ML-r2SCANh gives AlMo3O6 (P6_322) a total magnetic moment per atom of 0.000 μB/atom.

ML-r²SCAN gives NiInF4 (P1) a hole DOS effective mass of 8.2 m0.

ML-r²SCAN predicts that La2CoPd3Si4 (P-4m2) has an imaginary permittivity ε″ at 633 nm of 14.8.

ML-r2SCAN+rVV10 predicts that I4/mcm RbN3(112) on P4/nmm ThOTe(001) has an interfacial dipole energy of -0.71 eV.

ML-r²SCAN gives pyrochlore Sc2Ge2O7 (temperature: 300 K) a CV per unit volume of 2.95 MJ/(m³ K).

ML-r²SCAN gives Ti2Al3V4GaCo3Ge2 (Cmcm) a density of states at the Fermi level of 0.520 per eV per atom.

ML-r²SCAN gives Mn2ScIn (P6_3/mmc) a width of the hyperbolic frequency range of 0.000 eV.

ML-r²SCAN gives SrNiSiN (P4/nmm) a net magnetization of 0.034 T.

ML-r²SCAN gives Ba2Sn8Pd2PtAu5 (Pmmm) a L* value of 82.0.

ML-r2SCAN+rVV10 gives ordered La2Mg0.75Cd0.25Pd (R3m) an energy of the lowest plasmon mode of 10.8 eV.

ML-r²SCAN gives SrMn3O4 (P-62c) an estimated volume deformation potential of the minimum direct band gap of -0.66 eV.

ML-DD-r2SCANH with spin-orbit coupling gives PbSeS (P2_1/c) a DD-r²SCANH direct–fundamental gap difference Eg,dir − Eg of 0.101 eV.